Estimates, from a fitted model

compound | ML-estimated bulk modulus K [GPa]
Ir(SO4)2 is 34.6
Ca2Pr5Al2Si4Ge6 is 73
Nd2Ge2O7 is 133
Sr4MoCO9 is 73
ZnAl0.23Cr0.77O2 is 152
TeBr4 is 10.4
MnH4 is 46.4
GaSi is 73